{"compound": "SrIn2ZrN4", "space_group": "P3121, #152", "method": "ML-r²SCAN", "isotropic average of the lattice thermal conductivity tensor at 300 K without isotopic disorder (phonon Boltzmann equation, r2SCAN meta-GGA) [W/(m·K)]": 4}